At the ML-r²SCAN+D3 level, amorphous arsenic-antimony-tellurium-selenium (40 at.% As, 7 at.% Sb, 19 at.% Te and 34 at.% Se) (remark: a learned potential made the glass) shows a formation energy of 0.02 eV/atom.